Learned estimates of DFT results:

crystal & symmetry & functional & refractive index (RI) \\
\hline
SrGeTeO6 & Cmcm & ML-r2SCAN, of the electrons alone, at long wavelengths & 1.8 \\
Rb$_{4}$CaU$_{3}$O$_{12}$ & Im$\bar{3}$m & ML-HSE & 2.0 \\
Na3LiZr2Se6 & P-1 & ML-r²SCAN & 2.6 \\
spinel CoIn$_{2}$S$_{4}$ & - & ML-r2SCAN+U and PBEsol+U & 2.9 \\
Y$_{6}$UO$_{12}$ & R$\bar{3}$ & ML-r²SCAN & 2.0 \\
MgAgTeF & P4/nmm & ML-HSE & 2.5 \\
HgFeP$_{4}$O$_{12}$ & C2/c & ML-HSE & 1.65 \\
Na$_{3}$MoO$_{3}$F$_{3}$ & C2 & ML-r²SCAN & 1.56 \\
YPO$_{4}$ & I4$_{1}$/amd & ML-HSE & 1.7 \\
KScP$_{4}$O$_{12}$ & C2/m & ML-HSE & 1.54 \\
LiRa$_{4}$B$_{3}$N$_{6}$ & Im$\bar{3}$m & ML-HSE & 2.0 \\
Mn$_{8}$Nb$_{2}$Co$_{7}$Si$_{14}$O$_{48}$ & Cmmm & ML-r2SCAN+U and HSE06 & 1.9 \\
Ba$_{3}$Ca$_{3}$(UO$_{6}$)(PO$_{4}$)$_{2}$ & P321 & ML-HSE & 1.7 \\
LiAlSe2 & I-42d & ML-HSE06, of the electrons alone, at long wavelengths & 2.1 \\
BaCa2Y6O12 & P-6 & ML-r²SCAN & 2.0 \\
CdGe$_{2}$WO$_{8}$ & C2/c & ML-HSE & 2.0 \\